Surrogate-model predictions

Q: What does ML-predicted r2SCAN+rVV10 give for the Ta3AlC2(0001)/BaAg2(011) interface?
A: The work of separation per unit area is 2.1 J m-2.

Q: What does ML-predicted r2SCAN+rVV10 give for the K(111)/V3Si(111) interface?
A: The work of separation per unit area is 0.9 J m-2.

Task: estimate the ML-predicted r2SCAN+rVV10 result for I-4 Ti3Ge(110) on Pm-3m FeNi3(110).
Answer: work of separation per unit area 4.4 J m-2

Q: What does ML-predicted r2SCAN+rVV10 give for the hexagonal YSi2(10-11)/NiAs(10-11) interface?
A: The work of separation per unit area is 2.2 J m-2.

Q: What does ML-predicted r2SCAN+rVV10 give for V(110) on ThO2(110) (fluorite structure) (remark: this method failed a lab check: a work of adhesion's change between two substrates)?
A: The interface separation energy is 1.7 J m-2.

Q: What does ML-predicted r2SCAN+rVV10 give for the trigonal La2O3(01-11)/InSe(0001) (P-6m2) interface?
A: The work of separation per unit area is 0.4 J m-2.

Task: estimate the ML-predicted r2SCAN+rVV10 result for the WC(10-10)/Ni2Si(001) interface.
Answer: work of separation per unit area 4 J m-2

Q: What does ML-predicted r2SCAN+rVV10 give for the Pr2O2Te(103)/rhombohedral GeTe(11-20) interface?
A: The work of separation per unit area is 0.6 J m-2.

Q: What does ML-predicted r2SCAN+rVV10 give for the ZrRu(110)/SmSI(0001) interface (remark: this method failed a lab check: work of separation)?
A: The work of separation per unit area is 1 J m-2.

Task: estimate the ML-predicted r2SCAN+rVV10 result for the NdPdBi(100)/LaOCl(001) interface.
Answer: work of separation per unit area 0.4 J m-2

Task: estimate the ML-predicted r2SCAN+rVV10 result for Pm-3m MgAu(100) on P-3m1 Ag2F(10-10).
Answer: work of separation per unit area 2.9 J m-2

Q: What does ML-predicted r2SCAN+rVV10 give for the CoPt(001)/CrB4(101) interface?
A: The work of separation per unit area is 4.4 J m-2.